1. La2Pd2Sc (P4/mbm): ML-r2SCAN ΔH_f -0.66 eV atom⁻¹
2. Sc4HfSe3 (Cmmm): ML-r2SCAN ΔH_f -1.31 eV atom⁻¹